Compound, Space group, Method, Predicted band gap Eg [eV]
Mg3In2S6, R3, ML-HSE06, 2.9
Yb2Ni3B6, Cmmm, ML-HSE06, 0.0